{"compound": "scandium oxide (Sc₂O₃)", "space_group": "Cmcm", "system": "(010)-oriented surface, from the bulk band edges", "method": "ML-DFT-r2SCAN", "VBM depth below vacuum [eV]": 6.55}
{"compound": "Co₄Ga₉ZnNb₆Gd₂", "space_group": "C2", "method": "ML-DFT-r2SCAN", "formation energy per atom [eV atom⁻¹]": -0.39}